Estimates from a network trained on simulations (not simulated directly)

1. Cd2Cr3IrS8 (cadmium chromium iridium sulfide) (P4332, #212): ML-r2SCAN and r2SCAN+rVV10 static εr 11.3
2. In0.0625Al0.625Ga0.3125As0.8125P0.1875/Ge heterojunction, strained to GaAs (001): ML-HSE06+SOC (remark: this method failed a lab check) band offset VBM(In0.0625Al0.625Ga0.3125As0.8125P0.1875) − VBM(Ge) -1.03 eV
3. Mn2InRe2MoCN (Pmmn, #59): ML-r²SCAN B0 205 GPa
4. LaRh3/4H-SiC (0001) metal-semiconductor junction: ML-r2SCAN with HSE06 band edges (remark: this method failed a lab check) ΦBn 1.42 eV